Estimates from a network trained on simulations for known or invented materials (not calculations)

ML-DFT (r2SCAN) run on amorphous Al66Si34 oxynitride with 18% N (remark: a learned potential made the glass) finished: estimated bandgap with tail states = 3.55 eV
ML-r2SCAN on a learned potential's paths run on dizirconium carbide (Zr2C) (P-31m, no. 162), interstitial zirconium (Zr_i) diffusion, path: the easiest finished: migration barrier = 1.22 eV
ML-r2SCAN with HSE06's shift run on Ge23As29Sb19Se29 glass (at.%) (remark: a learned potential made the glass; this method failed a lab check) finished: estimated Tauc gap = 0.64 eV
ML-r2SCAN with HSE06 band edges run on LiBO2 (I-42d), V on Li's site, in the growth that favours it most (remark: further charges may be stable) finished: formation energy with the Fermi level at midgap = 3.02 eV